Estimates, from a fitted model

Columns: ML-estimated bandgap [eV]; ML-estimated formation enthalpy [eV per atom]
Cs₀.₈₆K₀.₁₄AlS₂: 4.49, -1.60
Ag₅InTe₄: 0.65, -0.20
Na₄Er₃InI₄O₁₈: 3.90, -1.85
LiYBaS₃: 3.31, -2.24
Tl₄Ag₆S₅: 1.26, -0.23
Rb3BSb1.6As0.4: 1.61, -0.38
DyBi₁₂I₂ClO₁₈: 2.66, -1.44
Rb₀.₄Cs₁.₆PdCl₄: 2.02, -1.68
AlSb0.8As0.2: 1.58, -0.32
DyTa₄BiPb₃O₁₆: 3.50, -2.55
GdNd(SbO₄)₂: 3.96, -2.65
Si₂.₂Ge₀.₈N₄: 4.81, -0.99
Al₀.₅Sn₀.₅: 0.59, 0.01
CaTaAsO₂: 0.90, -2.39
AlP₀.₄₁Sb₀.₅₉: 1.73, -0.45
S₃SnSr: 1.68, -1.32